Estimates, from a fitted model

For each compound: ML-estimated band gap energy [eV]; ML-estimated Debye temperature θ_D [kelvins]
NaLa₃O₆ 4.24, 359
Cu₇Cs₃SrS₆ 1.71, 222
ScAgTe₂ 0.79, 184
RbMgPO3F 7.71, 474
SrNaCO3F 6.38, 380
NdNaSe₂ 2.84, 239
Mn₂Cr₂O₇ (No. 227) 1.10, 558
CdYRbSe₃ (No. 63) 2.52, 184
Cs13Tb3Mg2Cl26 6.74, 164
Sr₃Si₂Al₆O₁₆ 6.82, 584
GaCa3Sb3 0.71, 246
Ag₂NbNaS₄ 2.38, 173
Ru0.8Co0.2Se2 0.56, 352
Rb₃Sb₁₁ 0.67, 140
Li₂B₂S₄.₉₆O₀.₀₄ 3.34, 291
Er₀.₁₂Lu₀.₈₈TaO₄ 5.02, 383
Bi₂Se₂.₉₇S₀.₀₃ 0.35, 178
Pr3W0.85Mo0.15O6Cl3 3.33, 331
Ba6MoSe7S 1.48, 191
MoAgSSe 0.91, 193
BiAg₂P₂S₆ 1.78, 190
Al₀.₄₃Ga₀.₅₇As₀.₅₅₉Sb₀.₄₄₁ 1.29, 313
Bi0.96Sb0.04TeBr 0.60, 135
K2NaSbCl6 3.21, 195
Pb₀.₀₆Sr₁.₉₄SmTaSe₆ 1.17, 213
Ba₄SiP₄ 1.34, 237
Ca2SnMoO6 1.48, 531
In₅Cd₄NaGeSe₁₄ 1.85, 178
PbRb₄Se₃ (No. 130) 1.98, 126
Ag₂In₄Te₇ 0.84, 158
NdBi₀.₉Y₀.₁Sc₂O₆ 3.33, 439
SrLa₂W₀.₉₉Mo₀.₀₁O₇ 3.61, 371